Surrogate-model predictions

* monoclinic HfO₂, Co in an interstitial position complexed with Hf-site Si: ML-HSE (remark: shallow levels aren't counted) (1-/0) thermodynamic transition level below the conduction band edge 1.12 eV
* diamond-cubic Ge (space group Fd-3m), Te on Ge's site next to Zr on Ge's site: ML-estimated HSE (remark: shallow levels aren't counted) (0/2+) thermodynamic transition level below the conduction band edge 0.02 eV
* HfSiO4 (space group I41/amd), Al on Si's site next to Mo on Hf's site: ML-HSE (remark: shallow levels aren't counted) (1-/0) thermodynamic transition level below the conduction band edge 3.59 eV
* cubic CaF₂, Ca-site Zr complexed with Ca-site Mo: ML-predicted HSE (remark: shallow levels aren't counted) (2+/3+) thermodynamic transition level below the conduction band edge 4.18 eV
* rutile SnO₂ (space group P4₂/mnm), O-site Te complexed with O-site C: estimated HSE (remark: shallow levels aren't counted) (2+/4+) thermodynamic transition level below the conduction band edge 1.38 eV
* wurtzite AlN (space group P6₃mc), N-site C complexed with N-site As: surrogate HSE (remark: shallow levels aren't counted) (3+/4+) thermodynamic transition level below the conduction band edge 5.51 eV
* α-quartz SiO₂ (space group P3₂21), H in an interstitial position complexed with O-site P: ML-predicted HSE (remark: shallow levels aren't counted) (2+/3+) thermodynamic transition level below the conduction band edge 7.6 eV
* diamond cubic Si (space group Fd-3m), substitutional Zn atom complexed with a substitutional Au atom: surrogate HSE (remark: shallow levels aren't counted) (1-/0) thermodynamic transition level below the conduction band edge 0.76 eV
* wurtzite GaN (space group P63mc), C on Ga's site next to Re on Ga's site: ML-HSE (remark: shallow levels aren't counted) (0/1+) thermodynamic transition level below the conduction band edge 0.62 eV
* molybdenite (MoS₂) (space group P6₃/mmc), S vacancy complexed with Mo-site Zn: ML-HSE (remark: shallow levels aren't counted) (1-/0) thermodynamic transition level below the conduction band edge 0.95 eV
* anatase TiO2 (space group I41/amd), C on Ti's site next to Mg on Ti's site: ML-HSE (remark: shallow levels aren't counted) (0/1+) thermodynamic transition level below the conduction band edge 2.79 eV
* 4H-SiC, C-site Sc complexed with C-site B: ML-HSE (remark: shallow levels aren't counted) (1+/2+) thermodynamic transition level below the conduction band edge 2.65 eV
* beta-Si₃N₄, Si-site Ti complexed with Si-site In: surrogate HSE (remark: shallow levels aren't counted) (2-/1-) thermodynamic transition level below the conduction band edge 1.54 eV